Machine-learning estimates, not calculations

hexagonal NiAs(101̄0) on hexagonal BaAg₅(112̄1)
functional: estimated r2SCAN+rVV10
work of separation: 1.66 J/m²

Tl(0001)/W-ended W₂B(001) (CuAl2 type)
functional: estimated r2SCAN+rVV10
remark: this method has passed no lab check, and failed one on pairs that react
work of separation: 2.21 J/m²

antiperovskite Ti₃InN(110) on cubic ScAl₃(100)
functional: estimated r2SCAN+rVV10
work of separation: 3.22 J/m²

rhombohedral GaF₃(101̄4) on tetragonal Sr₄As₂O(001)
functional: estimated r2SCAN+rVV10
work of separation: 1.26 J/m²

Y(0001)/Y-ended YB₂(112̄1) (aluminium diboride type)
functional: estimated r2SCAN+rVV10
remark: this method has passed no lab check, and failed one on pairs that react
work of separation: 1.9 J/m²

orthorhombic SiSe₂(010) on tetragonal AuI(001)
functional: estimated r2SCAN+rVV10
work of separation: 0.21 J/m²

α-Al(110) on rhombohedral TlBiS₂(101̄4)
functional: estimated r2SCAN+rVV10
remark: this method failed a lab check: work of separation
work of separation: 1.01 J/m²

body-centered tetragonal In(110) on cubic C(100)
functional: estimated r2SCAN+rVV10
remark: this method failed a lab check: work of separation
work of separation: 3.29 J/m²